Rough figures, taken from calculations and perturbed at random

When the first-neighbour pair formed by Ni at an interstitial site and substitutional Se on the Si site in diamond cubic Si [Fd-3m] is calculated with approximate HSE06, the energy lowering upon pairing, Se_Si(+1) + Ni_i(0) → Se_Si–Ni_i(+1) is 0.21 eV.
When Ba on Hf's site next to N on O's site in monoclinic HfO2 is calculated with approximate HSE06, the fixed-charge binding energy for Ba_Hf(-2) + N_O(-1) → Ba_Hf–N_O(-3) is -0.91 eV.
When a V_Te vacancy beside Ag replacing a Cd atom in sphalerite-type CdTe is calculated with approximate HSE06, the charge-neutral pair binding energy is 0.99 eV.
We ran approximate HSE06 on the Li_Ga-Li_i pair in wurtzite GaN [P63mc] and found that its binding energy (positive if they attract) (Li_Ga(-2) + Li_i(+1) → Li_Ga–Li_i(-1)) is 1.69 eV.
When a complex of Ga replacing a Si atom and a C vacancy in 4H-SiC is calculated with approximate HSE06, the binding energy with the Fermi level at the valence band's top is 1.8 eV.
When one In atom in place of a host Ga atom and a single Ti atom replacing Ga side by side in β-Ga2O3 [C2/m] is calculated with approximate HSE06, the pair binding energy for a Fermi level at the conduction band's bottom is -0.36 eV.
We ran approximate HSE06 on a V_Zn vacancy beside F substituting for O in wurtzite ZnO and found that its binding energy of the complex formed via F_O(+1) + v_Zn(-1) → F_O–v_Zn(0) is 1.18 eV.
We ran approximate HSE06 on an interstitial H atom adjacent to a single Ge atom replacing C in diamond (remark: Ge_C–H_i(0) is lower with its parts further apart) and found that its binding energy for Ge_C(0) + H_i(0) → Ge_C–H_i(0) is -0.41 eV.
When the Be_B-Be_B complex in BN [F-43m] is calculated with approximate HSE06, the binding energy for Be_B(-1) + Be_B(-1) → Be_B–Be_B(-2) is -0.86 eV.
When one Sn atom in place of a host Si atom immediately neighbouring an empty Si lattice site in α-quartz SiO2 is calculated with approximate HSE06 (remark: Sn_Si–v_Si(0) may not be converged; Sn_Si–v_Si can rearrange into a lower defect), the binding energy (positive if they attract) (between neutral defects) is 1.8 eV.
When substitutional Zr on the In sublattice next to Zr on the In site in bixbyite In2O3 is calculated with approximate HSE06, the binding energy with the Fermi level at the host's own trapped hole's level is -0.48 eV.
We ran approximate HSE06 on one H atom in an interstitial position directly beside substitutional Ca on the Zr site in monoclinic ZrO2 [P21/c] (remark: the host may rearrange around Ca_Zr(0)) and found that its binding energy (positive if they attract) (between neutral defects) is 4.31 eV.
When a complex of P replacing a Si atom and P in place of one Si atom in hafnon, HfSiO4 is calculated with approximate HSE06, the complex binding energy, P_Si(+1) + P_Si(+1) → P_Si–P_Si(+2) is 0.04 eV.
We ran approximate HSE06 on Na occupying one Sr site immediately neighbouring Sc on the Ti sublattice in tetragonal SrTiO3 (remark: sensitive to the host's soft mode; the perfect host can distort, which the reference lacks) and found that its binding energy for E_F pinned at the conduction band's bottom is -0.13 eV.
We ran approximate HSE06 on the Cu interstitial with substitutional Mg on the Al site as its nearest neighbour in α-Al2O3 (remark: Mg_Al–Cu_i can rearrange into a lower defect) and found that its neutral-state association energy is 7.68 eV.
We ran approximate HSE06 on a V_O vacancy next to a H_i interstitial in rutile TiO2 (remark: sensitive to the host's soft mode; the atom fills the vacancy) and found that its fixed-charge binding energy for v_O(0) + H_i(0) → v_O–H_i(0) is 0.52 eV.
When a single B atom replacing Ge paired with Al occupying one Ge site at nearest-neighbour distance in diamond-cubic Ge is calculated with approximate HSE06, the association energy for Al_Ge(-1) + B_Ge(-1) → Al_Ge–B_Ge(-2) is -0.28 eV.
We ran approximate HSE06 on the V_W-H_i pair in bulk 2H-WS2 and found that its stabilization energy of the pair in v_W(-2) + H_i(+1) → v_W–H_i(-1) is 1.85 eV.
We ran approximate HSE06 on C on O's site next to Ta on Hf's site in HfZrO4 [Pc] (an ordered alloy) (remark: some electrons of C_O–Ta_Hf(-5) may be the host's own; some electrons of Ta_Hf(-3) may be the host's own) and found that its binding energy (positive if they attract) (C_O(-2) + Ta_Hf(-3) → C_O–Ta_Hf(-5)) is -0.11 eV.
We ran approximate HSE06 on a complex of a C_N substitution and a N_O substitution in orthorhombic Si2N2O and found that its binding energy (positive if they attract) (C_N(0) + N_O(0) → C_N–N_O(0)) is 0.71 eV.
We ran approximate HSE06 on a nearest-neighbor pair of a Hf_Ge substitution and Al substituting for Ge in α-quartz GeO2 [P3121] and found that its charge-conserving binding energy for Al_Ge(-1) + Hf_Ge(0) → Al_Ge–Hf_Ge(-1) is -0.1 eV.
When Hf on Al's site next to a vacancy of O in rhombohedral perovskite LaAlO3 is calculated with approximate HSE06, the energy released by the reaction Hf_Al(+1) + v_O(+1) → Hf_Al–v_O(+2) is -0.52 eV.
We ran approximate HSE06 on the 1NN complex of a single P atom replacing Se with Re on the W sublattice in bulk 2H-WSe2 (remark: the donor level of Re_W is probably too deep) and found that its neutral complex dissociation energy is 1.3 eV.
We ran approximate HSE06 on the Sn_In-V_In pair in zinc-blende InP (remark: Sn_In–v_In(0) can rearrange into a lower defect; Sn_In–v_In can rearrange into a lower defect; v_In(0) can rearrange into a lower defect; the host may rearrange around v_In(0); v_In can rearrange into a lower defect) and found that its neutral binding energy is 0.88 eV.